* O4TeZr (space group I41/amd): ML-r²SCAN+U mean linear thermal expansion at 300 K 8.4 ppm/K
* As2Se6Zn9 (space group Imm2), neutral Zn-site vacancy, μ_Zn at the Zn-rich limit: ML-r²SCAN+rVV10 defect formation energy 1.29 eV
* shandite Co3In2S2: ML-r²SCAN predicted band gap 0.00 eV
* Lu2Ga4SeS8 (space group C2/c), at 300 K: ML-r²SCAN+rVV10 isotopically pure lattice thermal conductivity 2.56 W/(m K)
* Ge0.78125Si0.21875/Sn0.0625Ge0.9375 heterostructure, pseudomorphic on Si0.75Ge0.25(001): ML-HSE06 + spin-orbit coupling (remark: this method failed a lab check) hole barrier from the first layer into the second -0.38 eV
* Cu2S4SiZn (space group I-42m), vanadium dopant on a Zn site: ML-r²SCAN with HSE06 band edges (remark: further charges may be stable) transition level above valence band (0/-1) 2.52 eV
* Ca2Pt6Si3 (10-10) surface (space group P-62m): ML-r²SCAN work function 3.94 eV
* O10Sb2SiSn (001) surface (space group Pnma): ML-r²SCAN surface energy 0.92 J/m²